Learned estimates of DFT results for real and hypothetical materials:

We ran ML-r²SCAN+rVV10 on strontium trisulfide (SrS3) (space group P-421m) (at 300 K) and found that its isotopically pure lattice thermal conductivity is 1.6 W m⁻¹ K⁻¹. When CdSe(110) [F-43m] covered by Cu3VSe4(110) [P-43m] is calculated with ML-r²SCAN+rVV10 with HSE06 band edges, the valence band offset ΔEv (positive if lower in CdSe) is 0.8 eV.